# Output of a DFT surrogate for possibly hypothetical materials

Calculations on Ta(110) on Sc2Si2O7(110) (thortveitite structure) with ML-r2SCAN+rVV10 with HSE06 band edges yield a Φ_Bn of 1.60 eV. With an ML model of a dielectric-dependent hybrid with spin–orbit coupling, we obtain for the PbTi0.75Hf0.25O3/LaSc0.75Al0.25O3 heterojunction grown on KNbO3(001) (remark: this method failed a lab check) a VBO (PbHf0.25Ti0.75O3 relative to LaAl0.25Sc0.75O3) of 0.95 eV. Calculations on monolayer MoTe2 in contact with Sb(0001) with ML-r2SCAN+rVV10 yield a W_ad (unrelaxed) of 0.27 J/m². With ML-DFT-r2SCAN, we obtain for triclinic VPd5Pt5 (#1) a G of 68 GPa. With ML-r2SCAN+rVV10, we obtain for BBiOx glass (B:Bi = 74:26) (remark: a learned potential made the glass) a mass density of 4.56 g/cm³. With ML-DFT-r2SCAN, we obtain for the (01-12) face of rhombohedral SrRuH6 (#166) an ionization energy of 4.41 eV. Calculations on orthorhombic SrSn2Se3 (#26) (temperature: 300 K) with ML-r2SCAN+rVV10 yield a κ_L (isotopically pure) of 0.94 W m⁻¹ K⁻¹. Calculations on Fm-3m ZrO2(111) on R-3m NaTlO2(10-14) with ML-r2SCAN+rVV10 with HSE06 band edges yield a VBO (ZrO2 relative to NaTlO2) of -0.11 eV. With ML-DFT-r2SCAN, we obtain for hexagonal Y8Te (#189) an electrical resistivity at 300 K of 120 μΩ·cm. Calculations on the (001) surface of Ti3AuC (Cmcm) with ML-DFT-r2SCAN yield a surface energy of 2.19 J/m². With ML-r2SCAN+rVV10, we obtain for orthorhombic K2Cd3Te4 (#72) (temperature: 300) an isotropic average of the lattice thermal conductivity tensor at 300 K without isotopic disorder (phonon Boltzmann equation, r2SCAN meta-GGA) of 0.46 W m⁻¹ K⁻¹. Calculations on the (0001) surface of Y2SnS4 (R-3m) with ML-r2SCAN+rVV10 yield an ionization energy of 6.52 eV.